1. V(110) on ZrSi(210) (FeB structure): ML-r2SCAN+rVV10 (remark: this method failed a lab check) interfacial cleavage energy 3.88 J m⁻²
2. Tl(0001) on VSi2(0001) (C40 structure): ML-r2SCAN+rVV10 (remark: this method failed a lab check) interfacial cleavage energy 1.30 J m⁻²
3. Bi(0001) on SnO2(110) (rutile structure): ML-r2SCAN+rVV10 (remark: this method failed a lab check) interfacial cleavage energy 0.71 J m⁻²
4. Na(110) on LaGaO3(120) (orthorhombic perovskite structure): ML-r2SCAN+rVV10 (remark: this method failed a lab check) interfacial cleavage energy 0.94 J m⁻²
5. Pd(001) on ScN(001) (rock salt structure): ML-r2SCAN+rVV10 (remark: this method failed a lab check) interfacial cleavage energy 2.19 J m⁻²
6. CuZn (110) on an YSi (010) substrate: ML-r2SCAN+rVV10 (remark: this method failed a lab check) interfacial cleavage energy 2.17 J m⁻²
7. CuPd (110) on an YVO4 (110) substrate: ML-r2SCAN+rVV10 (remark: this method failed a lab check) interfacial cleavage energy 0.86 J m⁻²
8. Ir (001) on a VC (001) substrate: ML-r2SCAN+rVV10 (remark: this method failed a lab check) interfacial cleavage energy 3.91 J m⁻²
9. Ca (001) on an α-cristobalite-structured SiO2 (101) substrate: ML-r2SCAN+rVV10 (remark: this method failed a lab check) interfacial cleavage energy 0.40 J m⁻²
10. Pt (001) on a Sn-terminated Zr2SnC (0001) substrate: ML-r2SCAN+rVV10 (remark: this method failed a lab check) interfacial cleavage energy 4.29 J m⁻²
11. La (001) on a ThO2 (111) substrate: ML-r2SCAN+rVV10 (remark: this method failed a lab check) interfacial cleavage energy 1.08 J m⁻²
12. Rh (111) on a Ta2C (01−12) substrate: ML-r2SCAN+rVV10 (remark: this method failed a lab check) interfacial cleavage energy 4.76 J m⁻²